Neural-network predictions for possibly hypothetical materials

ML-r2SCAN meta-GGA predicts that V₉Fe₃Ga₄ (R32, No. 155) has an intraband plasma frequency of 1.74 eV.
ML-r2SCAN meta-GGA predicts that CaCo₂B₂ (Fddd, No. 70) has a G of 83 GPa.
ML-r2SCAN meta-GGA predicts that ordered Cs₀.₁₂₅Rb₀.₈₇₅Au (Cc, No. 9) has a predicted E_gap of 1.08 eV.
ML-r2SCAN with HSE06 band edges predicts that an Al substitutional on Si (Al_Si) in Ag₂BeSiSe₄ (I4̄, No. 82) (remark: further charges may be stable) has a charge-state transition level (+1/0) referenced to the VBM of 0.05 eV.